Output of a DFT surrogate for known or invented materials (not first-principles results).

compound & space group & theory & C13 [GPa] \\
\hline
Ca-Ir-Al compound Ca₂Ir₃Al & No. 65 & ML-r²SCAN & 91 \\
FeErEu₂Te₂O₁₂ & No. 4 & ML-r²SCAN+U & 97 \\
nickel ruthenium antimonide NiRu₄Sb₃ & No. 186 & ML-r²SCAN & 133 \\
LiC12 & P6/mmm & ML-r²SCAN+rVV10 & 13 \\
Ba7YB14Sb3Se34 & Cc & ML-r²SCAN & 20 \\
Fe₄SeF₆ & No. 15 & ML-r²SCAN+U & 63 \\
lanthanum iridium telluride La₆IrTe₂ & No. 189 & ML-r²SCAN+rVV10 & 35 \\
Sr₃Se₂O₉ & No. 2 & ML-r²SCAN & 41 \\